ML-r2SCAN+rVV10 gives a film of BaSe(100) on Ba2HfS4(001) (remark: this method failed a lab check) a work of interfacial separation of 0.54 J/m².
ML-DFT (r2SCAN) gives Ca2Y2AlZnIn2 in Cmc2_1 a ΔEf of -0.47 eV atom⁻¹.
ML-DFT (r2SCAN) gives AgBe2GaS4 in I-42m a hole effective mass of 0.98 m_e.
ML-DFT (r2SCAN) gives Ca3Sc2N4 in C2/c a ΔEf of -1.41 eV atom⁻¹.
ML-r2SCAN+U predicts that Na2SrMn21S36 in Fmm2 has a bulk modulus K of 47.1 GPa.
ML-r2SCAN with HSE06's shift gives glassy silicon magnesium oxynitride (Mg/(Si+Mg) = 0.4, N/(N+O) = 0.34) (remark: a learned potential made the glass; this method failed a lab check) an estimated Eg (Tauc) of 5.15 eV.
ML-r2SCAN+rVV10 gives C15H12F2O2 in P-1 a hole effective mass of 10.1 m_e.
ML-r2SCAN+rVV10 predicts that a film of YCuO2(11-22) on K2HgO2(001) (remark: this method failed a lab check) has a work of interfacial separation of 0.90 J/m².